# Properties predicted by machine learning for real and hypothetical materials

* Sc₃Zn₂Sn [P6̄2m, no. 189]: ML-r2SCAN meta-GGA shear modulus 43.3 GPa
* Ca₁₀Cu₂Sn₂N₅F [Fm3̄m, no. 225]: ML-r2SCAN+rVV10 shear modulus 46.4 GPa
* Ca₅Zn₆Ag₃ [P1, no. 1]: ML-r2SCAN meta-GGA shear modulus 17.8 GPa
* Y3HfZn3Ga [R3]: ML-r2SCAN meta-GGA shear modulus 39.8 GPa
* Mn2ZrO6 [P-31m]: ML-r2SCAN+U shear modulus 122 GPa
* W₃Mo₂O₁₅ [P1, no. 1]: ML-r2SCAN+U+rVV10 shear modulus 45.8 GPa
* MnPt₂Au₆ [C2/m, no. 12]: ML-r2SCAN meta-GGA shear modulus 37.9 GPa
* PtGeTe₄ [C2/m, no. 12]: ML-r2SCAN meta-GGA shear modulus 23.8 GPa